Machine-learning estimates, not calculations

At the estimated HSE06 level, the W_Ga–C_P pair in gallium phosphide shows a binding energy E_b for neutral defects (energy cost of separating the pair) of 2.07 eV.
At the estimated HSE06 level, the S_O–B_Ga pair in monoclinic gallium oxide shows a binding energy E_b for B_Ga⁰ + S_O⁰ -> (B_Ga-S_O)⁰ (energy cost of separating the pair) of 0.69 eV.
According to surrogate HSE06, B on C's site next to interstitial N in 4H-SiC in P63mc has a binding energy E_b for B_C⁻¹ + Nᵢ⁺¹ -> (B_C-Nᵢ)⁰ (energy cost of separating the pair) of 1.85 eV.
According to ML-predicted HSE06, the Hf_Ga–As_N pair in gallium nitride has a binding energy E_b for E_F at the CBM (energy cost of separating the pair) of -0.17 eV.
According to ML-HSE06, Na on In's site next to Si on In's site in bixbyite In2O3 in Ia-3 has a binding energy E_b for Na_In⁰ + Si_In⁺¹ -> (Na_In-Si_In)⁺¹ (energy cost of separating the pair) of 1.1 eV.
At the surrogate HSE06 level, the Nᵢ–N_Ge pair in germanium shows a binding energy E_b for N_Ge⁰ + Nᵢ⁰ -> (N_Ge-Nᵢ)⁰ (energy cost of separating the pair) of 2.08 eV.
At the ML-HSE06 level, Ge on Al's site next to interstitial Cu in α-Al2O3 in R-3c shows a binding energy E_b for Ge_Al⁺¹ + Cuᵢ⁺¹ -> (Ge_Al-Cuᵢ)⁺² (energy cost of separating the pair) of -0.26 eV.
At the estimated HSE06 level, the Ti_In–Mg_Zn pair in IGZO in P2/m (an ordered alloy) shows a binding energy E_b for E_F at the VBM (energy cost of separating the pair) of 0.04 eV.